Approximate values from a learned model for possibly hypothetical materials

Compound; Space group; Theory; Result
Y5Bi4Te; I4/m; ML-r²SCAN+rVV10; mean interband ε2 from 800 to 2500 nm 3.1
Ga3MgSiN5; #36; ML-r2SCAN meta-GGA; Young's modulus 283 GPa
NaBaMgGeN3; P-1; ML-r2SCAN meta-GGA; vibrational free energy (50 K) 59.3 meV/atom
ordered Hf0.5Zr1.5BSe; #139; ML-r2SCAN meta-GGA; absorption of a small sphere in water (700 to 1350 nm) 6.93 μm²/μm³